Estimated by a model fitted to DFT

- I4/mmm La2BiO2(101) on Fm-3m ZrN(100): surrogate r2SCAN+rVV10 work of separation 1.3 J/m²
- Pm-3m KMnF3(100) on Cmcm Sr3Sn2O7(100): surrogate r2SCAN+rVV10 work of separation 2.1 J/m²
- Fd-3m ZrW2(110) on Im-3m Cr(111): surrogate r2SCAN+rVV10 work of separation 4.7 J/m²
- Cr(110) on LiYF4(112) (scheelite structure): surrogate r2SCAN+rVV10 (remark: this method failed a lab check: a work of adhesion's change between two substrates) work of separation 0.8 J/m²
- Cu2WS4(001) covered by Mo2B(101): surrogate r2SCAN+rVV10 (remark: this method failed a lab check: work of separation) work of separation 1.8 J/m²
- MgCN2(01-12) covered by SmSI(0001): surrogate r2SCAN+rVV10 work of separation 0.2 J/m²
- Im-3m Na(100) on R3m InSe(0001): surrogate r2SCAN+rVV10 (remark: this method failed a lab check: work of separation) work of separation 0.6 J/m²
- Al(001) deposited on ZnTiO3(10−14): surrogate r2SCAN+rVV10 (remark: this method failed a lab check: a work of adhesion's change between two substrates) work of separation 1.4 J/m²
- BeTe(111)A covered by WSi2(110): surrogate r2SCAN+rVV10 (remark: this method failed a lab check: work of separation) work of separation 1.5 J/m²
- HfO2(010) (Pbca) covered by CuBS2(101): surrogate r2SCAN+rVV10 work of separation 1.4 J/m²
- TaB2(10-11) covered by Re(0001): surrogate r2SCAN+rVV10 work of separation 4.1 J/m²
- B6P(10-11) covered by TiRu(110): surrogate r2SCAN+rVV10 (remark: this method failed a lab check: work of separation) work of separation 5.1 J/m²